formula  space group  theory  vibrational contribution to the free energy at 200 K [meV per atom]
AuCr<sub>4</sub>Se<sub>8</sub>V  F-43m  ML-r2SCAN  8
Mn3Pd4Al  C2/m  ML-r2SCAN  9
ordered Ga<sub>1.5</sub>In<sub>0.5</sub>S<sub>3</sub>  R3m  ML-r2SCAN+rVV10  21
BiInSe<sub>4</sub>Tl<sub>2</sub>  R-3m  ML-r2SCAN  -30
CuLi<sub>3</sub>O<sub>8</sub>Si<sub>2</sub>Sr<sub>2</sub>  P2  ML-r2SCAN  65
AlBa<sub>2</sub>Cl<sub>17</sub>Zr<sub>6</sub>  I4/m  ML-r2SCAN+rVV10  9
Rb2LiAlAs2  Ibam  ML-r2SCAN+rVV10  3
Br<sub>9</sub>Li<sub>3</sub>Y<sub>2</sub>  P6<sub>3</sub>/mmc  ML-r2SCAN+rVV10  -10
CuSnY  P6<sub>3</sub>mc  ML-r2SCAN  -2
Na<sub>2</sub>O<sub>7</sub>Te<sub>2</sub>  P-1  ML-r2SCAN  57
O<sub>5</sub>PaU  C2/c  ML-r2SCAN  40
CuO<sub>12</sub>Ru<sub>2</sub>Sr<sub>6</sub>  C2/m  ML-r2SCAN  39